Machine-learning estimates, not calculations

When Mo₂C(010) with a Ta₂C(0001) overlayer is calculated with surrogate r²SCAN+rVV10, the work of separation is 5.34 J/m².
We ran surrogate r²SCAN+rVV10 on CdP₂(100) with a CrB(021) overlayer (remark: this method failed a lab check: work of separation) and found that its work of separation is 2.37 J/m².
When Ir(100) with a Gd₂BiO₂(101) overlayer is calculated with surrogate r²SCAN+rVV10, the work of separation is 2.73 J/m².
We ran surrogate r²SCAN+rVV10 on CaCN₂(011̄2) with a MgAg(110) overlayer (remark: this method failed a lab check: work of separation) and found that its work of separation is 0.67 J/m².